# A fitted model's guesses for real and hypothetical materials (not calculations)

- TbFeO3 (Pnma): ML-PBEsol+U (remark: without LO-TO splitting) highest-frequency Γ mode without LO–TO splitting 646 cm-1
- junction between Zn0.25Cd0.5625Mg0.1875Se and In0.4375Al0.5625As0.875Sb0.125, strained to In0.75Al0.25As (110): ML-HSE06 + SOC (remark: this method failed a lab check) conduction band offset (In0.4375Al0.5625As0.875Sb0.125 relative to Zn0.25Cd0.5625Mg0.1875Se) 0.24 eV
- trigonal HgC6As (P3), paired C-on-Hg and Hg-on-C antisites, charge: 0: ML-r2SCAN E_f (close antisite pair) 5.23 eV
- amorphous Ge88Se8Si4: ML-r2SCAN+rVV10 (remark: a learned potential made the glass) density 5.14 g/cm3
- rhombohedral Sr4O3S (R-3m): ML-r2SCAN and r2SCAN+rVV10 static dielectric constant 13.2
- cubic HfFeRuGe (hafnium iron ruthenium germanide) (F-43m): ML-r2SCAN (remark: without LO-TO splitting) highest-frequency Γ mode without LO–TO splitting 244 cm-1
- rhombohedral Ba2PdSe (barium palladium selenide) (R-3m): ML-HSE06 predicted band gap 1.41 eV
- Ir(100)/1L-antimonene junction: ML-r2SCAN+rVV10 Wad (unrelaxed) 2.55 J m-2
- orthorhombic Na2AgRhF8 (sodium silver rhodium fluoride) (Cmmm): ML-r2SCAN shear modulus G 14.2 GPa
- ScPdSb (F-43m), Sn on Sb's site: ML-HSE06 (remark: further charges may be stable) (0/−) defect level above the top of the valence band 0.02 eV
- tetragonal Zr5As3 (zirconium arsenide) (I4/mcm), migration of the Zr vacancy, path: the easiest: ML-r2SCAN on a learned potential's paths migration barrier Em 1.30 eV
- Sn(100)/1L-HfSe2 junction: ML-r2SCAN+rVV10 Wad (unrelaxed) 0.40 J m-2
- orthorhombic CuGePS (Pca21), (010) slab: an ML model of the study of adsorption in HSE06+D4 (starting from r2SCAN+rVV10's structures) O* adsorption energy ΔE_ads (hybrid DFT, HSE06+D4) 1.80 eV
- tetragonal Er2Be2SiO7 (P-421m), at T = 300 K: ML-r2SCAN phonon thermal conductivity of the isotopically pure crystal 5.8 W/m-K
- orthorhombic Zr-Be compound ZrBe (Pnma), (211) slab: ML-PBEsol surface energy per unit area 2.20 J m-2
- ZnWO4(010) covered by Cu3Au(111): ML-r2SCAN+rVV10 with HSE06 band edges Schottky barrier height for electrons 0.77 eV